Output of a DFT surrogate for materials that may not exist:

Cs<sub>2</sub>Zr(FeO<sub>3</sub>)<sub>2</sub> (C2, no. 5) by ML-r²SCAN+rVV10 shifted to the HSE06 gap => index of refraction n for 589 nm light 1.92
HfPtMoPd (P4mm, no. 99) by ML-DFT-r2SCAN => reflectivity at 450 nm 54.2 %
Sr<sub>3</sub>HoRhO<sub>6</sub> (R-3c, no. 167), 300 K by ML-DFT-r2SCAN => frequency ω at which the normalized cumulative κ<sub>L</sub> reaches 90% 182 cm^-1
NiGaB (Fdd2, no. 43) by ML-DFT-r2SCAN => density of states at the Fermi level 0.241 per eV per atom
MgSnUO<sub>6</sub> (P-31c, no. 163) by ML-DFT-r2SCAN => zero-point energy (ZPE) 66.0 meV atom⁻¹
Ca<sub>2</sub>Pd<sub>5</sub>Zn<sub>4</sub> (Fmmm, no. 69) by ML-DFT-r2SCAN => cell volume per atom 18.2 Å³/atom
Fe5Pt2 (R-3m) by ML-DFT-r2SCAN => density of states at the Fermi level 0.566 per eV per atom
C<sub>12</sub>H<sub>9</sub>Cl<sub>3</sub>INO (P-1, no. 2) by ML-r²SCAN+rVV10 shifted to the HSE06 gap => ideal solar cell efficiency η (thickness L = 0.5 μm, direct absorption) 0.1 %
Li<sub>4</sub>Al<sub>3</sub>Si<sub>3</sub>O<sub>12</sub>I (Cmc2<sub>1</sub>, no. 36) by ML-DFT-r2SCAN => magnitude of d<sub>h</sub> 0.35 pC/N
La<sub>2</sub>CoRu<sub>2</sub> (Immm, no. 71) by ML-DFT-r2SCAN => Poisson ratio 0.419
Rh<sub>6</sub>Pd<sub>5</sub>Nb (P-62m, no. 189) by ML-DFT-r2SCAN => density of states at the Fermi level 1.20 per eV per atom
La<sub>3</sub>Mo<sub>3</sub>Pd<sub>2</sub>Pt (P-62m, no. 189) by ML-DFT-r2SCAN => reflectivity at 650 nm 57.3 %
Y<sub>6</sub>AsP<sub>2</sub>Se<sub>3</sub> (R3m, no. 160) by ML-r²SCAN+rVV10 => predicted SOC-corrected band gap 0.00 eV
La2CrSbO7 (Imma) by ML-r²SCAN+U shifted to the HSE06 gap => lowest photon energy with direct absorption coefficient α<sub>dir</sub> ≥ 10 μm⁻¹ 5.28 eV
Ta2CoIrGe2 (Pm) by ML-DFT-r2SCAN => Debye temperature from the mean lattice vibrational frequency 354 K
CuAl<sub>3</sub>P<sub>2</sub>Se<sub>2</sub> (P-4m2, no. 115) by ML-DFT-r2SCAN => gap to the next-higher conduction band 0.15 eV
hexagonal Tb (0001) deposited on monoclinic InTaO<sub>4</sub> (010) by ML-r²SCAN+rVV10 with HSE06 band edges (remark: this method failed a lab check; 4f levels left out) => p-type barrier height 4.53 eV
YbHf<sub>2</sub>Mg<sub>12</sub> (P6<sub>3</sub>22, no. 182) by ML-DFT-r2SCAN => vibrational Helmholtz energy A<sub>vib</sub> at 50 K 31.4 meV atom⁻¹
Ca<sub>2</sub>Au<sub>4</sub>ZnGe (R-3m, no. 166) by ML-DFT-r2SCAN => interband part of Im ε(ω) at a photon energy of 1.5 eV 27.3
NbFePd₂ (Fm-3m) by ML-DFT-r2SCAN => spin polarization of the current -16 %
NaUMnN<sub>2</sub>ClO<sub>5</sub> (P1, no. 1) by ML-r²SCAN+rVV10 shifted to the HSE06 gap => V<sub>d</sub> 13.3
InSbSeS<sub>2</sub> (100) surface (Pmmn, no. 59), from the bulk band edges by ML-r²SCAN+rVV10 => electron affinity 4.72 eV
UNbN2 (I41/amd), neutral N vacancy by ML-DFT-r2SCAN => vacancy-induced change in total magnetic moment 0.186 μ_B
Yb<sub>2</sub>Zn<sub>2</sub>In (P4/mbm, no. 127) by ML-DFT-r2SCAN => unscreened plasma energy of the conduction electrons 3.81 eV